Estimates for ideal, clean interfaces

At the estimated r2SCAN+rVV10 level, Ag(001)/ilmenite-structured MgTiO3(10−14) (remark: this method failed a lab check: a work of adhesion's change between two substrates) shows a work of separation of 0.73 J/m².
At the estimated r2SCAN+rVV10 level, cubic Ir(111) covered by C49 ZrSi2(010) shows a work of separation of 5.21 J/m².
At the estimated r2SCAN+rVV10 level, cubic RbF(100) covered by tetragonal CoGa3(001) (remark: this method failed a lab check: work of separation) shows a work of separation of 0.46 J/m².
According to estimated r2SCAN+rVV10, cubic Ca(111) covered by cubic V3Sb(111) has a work of separation of 2.03 J/m².
At the estimated r2SCAN+rVV10 level, trigonal TiS2(0001) covered by cubic TiC(100) (remark: this method failed a lab check: work of separation) shows a work of separation of 0.78 J/m².
According to estimated r2SCAN+rVV10, P63/mmc Be(0001) on R-3m RbSmS2(10-14) (remark: this method failed a lab check: work of separation) has a work of separation of 0.9 J/m².
At the estimated r2SCAN+rVV10 level, trigonal MgI2(0001) covered by hexagonal Pd2Si(10-10) (remark: this method failed a lab check: work of separation) shows a work of separation of 0.45 J/m².
At the estimated r2SCAN+rVV10 level, tetragonal Mo5Si3(100) covered by hexagonal Zr(10-10) shows a work of separation of 4.37 J/m².
At the estimated r2SCAN+rVV10 level, orthorhombic Cu2GeTe3(121) covered by fcc Pt(111) shows a work of separation of 2.24 J/m².
According to estimated r2SCAN+rVV10, Al(001)/GeO2(0001) (quartz type) (remark: this method failed a lab check: a work of adhesion's change between two substrates) has a work of separation of 0.27 J/m².
At the estimated r2SCAN+rVV10 level, orthorhombic AlGaN2(100) [wurtzite (11-20)] covered by orthorhombic Ru5Si3(010) (remark: this method failed a lab check: work of separation) shows a work of separation of 2.39 J/m².
According to estimated r2SCAN+rVV10, hexagonal Ti2AlC(0001) covered by hexagonal Zr5Si3(0001) has a work of separation of 4.03 J/m².
At the estimated r2SCAN+rVV10 level, tetragonal PdS(001) covered by cubic CsHgF3(100) shows a work of separation of 1.07 J/m².
According to estimated r2SCAN+rVV10, orthorhombic BaSiN2(010) covered by L12 VIr3(100) (remark: this method failed a lab check: work of separation) has a work of separation of 0.88 J/m².
At the estimated r2SCAN+rVV10 level, orthorhombic ZrGe2(010) covered by tetragonal YSi2(001) shows a work of separation of 2.89 J/m².
According to estimated r2SCAN+rVV10, orthorhombic NiGe(001) covered by fcc Ni(111) has a work of separation of 3.3 J/m².